# Surrogate-model predictions

When Sr8Ca4Zn9Ni3 (Pmma) is calculated with ML-r2SCAN meta-GGA, the estimated energy band gap is 0.00 eV.

When the (001) face of Co-Zn-In compound CoZn2In (#59) is calculated with ML-r2SCAN+rVV10, the γ_surf is 1.04 J m-2.